Estimates for ideal, clean interfaces

| crystal | theory | ideal work of separation [J m-2] |
|---|---|---|
| cubic NiAl (110)/cubic Ca (100) junction | surrogate r²SCAN+rVV10 | 1.87 |